These calculated values have been blurred a little, so none is exact.

For the binding energy (positive if they attract) (between neutral defects) for Hf_Y-Zr_Y in cubic Y2O3, the approximate HSE value is 0.23 eV.
Within approximate HSE, the migration barrier (in all three dimensions) for tungsten diffusing interstitially in bixbyite Sc2O3 (Ia-3, No. 206, q=+6) (remark: r2SCAN's barrier changed by -1.05 eV from the smaller supercell to the larger, so it may not be converged in the cell's size; In r2SCAN a form with the displaced host atom further from the guest, or the host further rearranged, lies up to 1.3 eV below the lowest compact form) comes to 2.4 eV.
Checked the approximate r²SCAN migration barrier (within the (0 0 1) plane) for hydrogen diffusing interstitially in wurtzite GaN (P6_3mc, No. 186, q=+1) and got about 0.89 eV.
The table lists the approximate r²SCAN lowest energy found relative to the nearest pair (charge 0, 4.75 Å apart) for Al_Hf-F_O in HfO2 (Pca2_1, No. 29) as about 0.62 eV.
The approximate HSE prediction for the partition energy (inside Ge less inside Si) of a substitutional Sb impurity (Ge or Si site) at the Ge-on-Si(111) interface (1.95×10¹⁴ per cm²) is 0.30 eV.
